Estimates for ideal, clean interfaces

| formula | theory | remark | result |
|---|---|---|---|
| Pnma Pt2Ge3(201) on C2/m HgCdO2(11-1) | ML-estimated r²SCAN+rVV10 | this method failed a lab check: work of separation | interface separation energy 1.5 J m-2 |
| Pm-3m FeCo(110) on I4/mmm SrGa4(112) | ML-estimated r²SCAN+rVV10 | - | interface separation energy 2.7 J m-2 |
| Ir (100)/LaTaO4 (001) | ML-estimated r²SCAN+rVV10 | this method failed a lab check: work of separation | interface separation energy 1.1 J m-2 |
| LiI (100)/BaZrO3 (100) | ML-estimated r²SCAN+rVV10 | - | interface separation energy 0.8 J m-2 |
| TiTe2 (0001)/Zr5Al3C (10-11) | ML-estimated r²SCAN+rVV10 | - | interface separation energy 1.5 J m-2 |
| VP (10-10)/6H SiC (10-10) | ML-estimated r²SCAN+rVV10 | this method failed a lab check: work of separation | interface separation energy 2.3 J m-2 |
| R-3 CaSnO3(0001) on Fddd RuAl2(111) | ML-estimated r²SCAN+rVV10 | - | interface separation energy 1.3 J m-2 |
| SiSe2 (010)/PtP2 (100) | ML-estimated r²SCAN+rVV10 | - | interface separation energy 0.5 J m-2 |
| YH2 (111)/NdCuS2 (001) | ML-estimated r²SCAN+rVV10 | this method failed a lab check: work of separation | interface separation energy 1.1 J m-2 |
| Ca(001) on TiSi2(010) (C54 structure) | ML-estimated r²SCAN+rVV10 | this method has passed no lab check, and failed one on pairs that react | work of interfacial separation per unit area 2 J m-2 |
| TiAl-terminated Ti3AlN (111)–Be (0001) interface | ML-estimated r²SCAN+rVV10 | this method has passed no lab check, and failed one on pairs that react | work of interfacial separation per unit area 3.8 J m-2 |
| Bi (0001)/Cs (111) | ML-estimated r²SCAN+rVV10 | - | interface separation energy 0.5 J m-2 |